- LaRu2/3C-SiC(100): ML-r2SCAN with HSE06 band edges (remark: this method failed a lab check) Φ_Bn 0.50 eV
- RuB2/c-BN(110): ML-r2SCAN with HSE06 band edges (remark: this method failed a lab check) Φ_Bn 2.84 eV
- RhPb2/ZnO(10-10): ML-r2SCAN with HSE06 band edges (remark: this method failed a lab check) Φ_Bn 0.02 eV
- Mo2B on InGaP2(001): ML-r2SCAN with HSE06 band edges (remark: this method failed a lab check) Φ_Bn 0.77 eV
- Ni4B3/AlGaN2(0001): ML-r2SCAN with HSE06 band edges (remark: this method failed a lab check) Φ_Bn 2.16 eV
- PtSb/SiGe(100): ML-r2SCAN with HSE06 band edges (remark: this method failed a lab check) Φ_Bn 0.84 eV
- Be2Fe on β-Ga2O3(100): ML-r2SCAN with HSE06 band edges (remark: this method failed a lab check) Φ_Bn -0.09 eV
- PdZn/β-Ga2O3(100): ML-r2SCAN with HSE06 band edges (remark: this method failed a lab check) Φ_Bn 0.46 eV
- Nb3Ir/SiGe(100): ML-r2SCAN with HSE06 band edges (remark: this method failed a lab check) Φ_Bn 0.57 eV
- NbAl3/SiGe(110): ML-r2SCAN with HSE06 band edges (remark: this method failed a lab check) Φ_Bn 0.59 eV
- LaTe/ZnO(0001): ML-r2SCAN with HSE06 band edges (remark: this method failed a lab check) Φ_Bn -0.61 eV
- AuZn on ZnO(000-1): ML-r2SCAN with HSE06 band edges (remark: this method failed a lab check) Φ_Bn 0.18 eV
- ScAu/GaAs(100): ML-r2SCAN with HSE06 band edges (remark: this method failed a lab check) Φ_Bn 0.32 eV
- Pd2As/O-terminated diamond(100): ML-r2SCAN with HSE06 band edges (remark: this method failed a lab check) Φ_Bn 2.68 eV
- ErH2 on InAlP2(001): ML-r2SCAN with HSE06 band edges (remark: this method failed a lab check; 4f levels left out) Φ_Bn 0.76 eV
- CoSn2 on CdTe(110): ML-r2SCAN with HSE06 band edges (remark: this method failed a lab check) Φ_Bn 0.31 eV
- Mg/4H-SiC(000-1): ML-r2SCAN with HSE06 band edges (remark: this method failed a lab check) Φ_Bn 1.36 eV
- Ba/GaAs(100): ML-r2SCAN with HSE06 band edges (remark: this method failed a lab check) Φ_Bn 0.48 eV
- NiB/SiGe(110): ML-r2SCAN with HSE06 band edges (remark: this method failed a lab check) Φ_Bn 0.69 eV
- Nb6C5 on In2AsP(001): ML-r2SCAN with HSE06 band edges (remark: this method failed a lab check) Φ_Bn -0.14 eV
- PtSb on 4H-SiC(0001): ML-r2SCAN with HSE06 band edges (remark: this method failed a lab check) Φ_Bn 1.59 eV
- Zr6FeAl2/Ge(111): ML-r2SCAN with HSE06 band edges (remark: this method failed a lab check) Φ_Bn 0.47 eV
- V5Si3 on ZnO(000-1): ML-r2SCAN with HSE06 band edges (remark: this method failed a lab check) Φ_Bn 0.04 eV
- Sc5Sn3/AlGaSb2(001): ML-r2SCAN with HSE06 band edges (remark: this method failed a lab check) Φ_Bn 0.33 eV
- Nb3Te/Si(100): ML-r2SCAN with HSE06 band edges (remark: this method failed a lab check) Φ_Bn 0.40 eV
- Hf5Si3/In2AsP(110): ML-r2SCAN with HSE06 band edges (remark: this method failed a lab check) Φ_Bn -0.08 eV
- GdB6/c-BN(110): ML-r2SCAN with HSE06 band edges (remark: this method failed a lab check; 4f levels left out) Φ_Bn 2.12 eV
- MnCoSi/H-terminated diamond(110): ML-r2SCAN with HSE06 band edges (remark: this method failed a lab check) Φ_Bn 4.91 eV
- TaAl3/InAlAs2(001): ML-r2SCAN with HSE06 band edges (remark: this method failed a lab check) Φ_Bn 0.39 eV
- Pt7Cu/ZnO(0001): ML-r2SCAN with HSE06 band edges (remark: this method failed a lab check) Φ_Bn 1.01 eV
- VB2/AlGaAs2(001): ML-r2SCAN with HSE06 band edges (remark: this method failed a lab check) Φ_Bn 0.86 eV
- PtSi on 4H-SiC(0001): ML-r2SCAN with HSE06 band edges (remark: this method failed a lab check) Φ_Bn 1.83 eV